Output of a DFT surrogate for possibly hypothetical materials.

formula, functional, interface energy per unit area [J m-2]
PtGe on top of O-terminated diamond(111), ML-r2SCAN meta-GGA, -2.11
Hf5Si3 on top of GaSb(100), ML-r2SCAN meta-GGA, 0.70
RuO2 on top of 4H-SiC(0001), ML-r2SCAN meta-GGA, -3.60
Y5Si3 on top of Cd2SeTe(001), ML-r2SCAN meta-GGA, -1.34